Sr$_{2}$MgWN$_{4}$ (P$\bar{1}$, no. 2) | ML-r2SCAN with spin–orbit coupling | r2SCAN E$_{g}$ w/ SOC: 2.57 eV
NaNb(AsO$_{4}$)$_{2}$ (C2/m, no. 12) | ML-r2SCAN with spin–orbit coupling | r2SCAN E$_{g}$ w/ SOC: 2.69 eV
CsYMgTe$_{3}$ (Cmcm, no. 63) | ML-r2SCAN with spin–orbit coupling | r2SCAN E$_{g}$ w/ SOC: 1.88 eV
ZnSn$_{3}$(As$_{2}$O$_{7}$)$_{2}$ (P2$_{1}$/c, no. 14) | ML-r2SCAN with spin–orbit coupling | r2SCAN E$_{g}$ w/ SOC: 2.41 eV
(NH4)3Ga2(PO4)3 (C2/c) | ML-r2SCAN with spin–orbit coupling | r2SCAN E$_{g}$ w/ SOC: 5.24 eV
Y3In6SnCBr13 (P-1) | ML-r2SCAN with spin–orbit coupling | r2SCAN E$_{g}$ w/ SOC: 1.74 eV
CsSi3Sb2S11 (C2/c) | ML-r2SCAN with spin–orbit coupling | r2SCAN E$_{g}$ w/ SOC: 1.60 eV
SiC$_{7}$N$_{24}$F$_{8}$ (P2$_{1}$/c, no. 14) | ML-r2SCAN with spin–orbit coupling | r2SCAN E$_{g}$ w/ SOC: 4.02 eV